Na2NiIrAs2 (space group Pmmm, No. 47) by ML-r2SCAN -> B0 63 GPa
Pd3Ni4Sb (space group P4/mmm) by ML-r2SCAN -> B0 181 GPa
MnFe5B3 (space group Cmcm, No. 63) by ML-PBEsol -> B0 261 GPa
Ca4HfIn2Ga3Au2 (space group P4/mmm, No. 123) by ML-r2SCAN -> B0 59 GPa
B9C2N9 (space group Pm, No. 6) by ML-r2SCAN -> B0 193 GPa
RhIn7 (space group R-3m, No. 166) by ML-r2SCAN -> B0 57 GPa
YSbSe3 (space group Pnma, No. 62) by ML-r2SCAN+rVV10 -> B0 36.1 GPa
KAlP (space group C2/m, No. 12) by ML-r2SCAN -> B0 32.1 GPa
Ca4MgIn (space group C2/m, No. 12) by ML-r2SCAN -> B0 24.7 GPa
Sr2PtAu2 (space group C2/m, No. 12) by ML-r2SCAN -> B0 56 GPa
Ti7Ir (space group Pm-3, No. 200) by ML-r2SCAN -> B0 138 GPa
BeCoCr (space group Pnma, No. 62) by ML-PBEsol -> B0 236 GPa